Rough figures, taken from calculations and perturbed at random.

For the segregation energy at the deepest site for Ga in Ir at 400 K, the approximate r2SCAN value is -0.93 eV.
Evaluating the metastable transition level above valence band (+3/+2) for a Cl<sub>O</sub>-Hf<sub>Zr</sub> pair in monoclinic zirconia (P2<sub>1</sub>/c) (remark: Cl_O–Hf_Zr(+3) has rearranged away from the named sites; the host may rearrange around Cl_O–Hf_Zr(+3)) with approximate HSE06 gives 0.61 eV.
The approximate HSE06 result for the metastable transition level below conduction band (+5/+4) of a C<sub>O</sub>-Vac<sub>O</sub> pair in β-gallium oxide (remark: the host may rearrange around C_O–v_O(+4)) is about 2.43 eV.
With exchange and correlation described by approximate r2SCAN, the migration barrier (in all three dimensions) for Vac<sub>Al</sub>-mediated Mg<sub>Al</sub> diffusion in fcc aluminum (Fm-3m) is 0.70 eV.
The approximate HSE06 number for the migration barrier (within the (0 0 1) plane) of sulfur interstitial migration in 4H-silicon carbide (P6<sub>3</sub>mc, q=0) is about 1.8 eV.
The approximate r2SCAN vacancy formation energy for Co migration by the vacancy mechanism in Cu (Fm-3m, fcc, on Cu's site, paired with a vacancy of Cu) is about 0.9 eV.
Approximate r2SCAN+rVV10 with HSE06 band edges puts the electron barrier for YGe<sub>3</sub> (010)/ZnPtF<sub>6</sub> (11-20) (remark: this method failed a lab check: a barrier's change between two metals on one substrate) at 0.7 eV.
For Ta (111) on an Y<sub>5</sub>Si<sub>3</sub> (0001) substrate, the work of separation expected from approximate r2SCAN+rVV10 is about 4.0 J/m².
The binding energy (positive if they attract) (between neutral defects) for a Be<sub>Ga</sub>-Vac<sub>O</sub> pair in beta-gallium oxide (C2/m), according to approximate HSE06, is about 1.83 eV.
Turning to Vac<sub>Ru</sub>-mediated Ta<sub>Ru</sub> diffusion in hcp ruthenium (P6<sub>3</sub>/mmc), the approximate r2SCAN top of the highest hop in which the guest moves amounts to 1.0 eV.
